# Approximate values from a learned model for materials that may not exist

## Ir5Pd2 in R-3m
ML-r2SCAN results
remark: without LO-TO splitting
ω_max(Γ): 217 1/cm

## BaNaAuPbSe4 in C2
ML-r²SCAN+rVV10 results
remark: without LO-TO splitting
ω_max(Γ): 216 1/cm

## perovskite RbCoF3
ML-r²SCAN+U results
remark: without LO-TO splitting
ω_max(Γ): 390 1/cm

## Eu14Hf12O45 in P-3
ML-r²SCANh results
remark: without LO-TO splitting
ω_max(Γ): 750 1/cm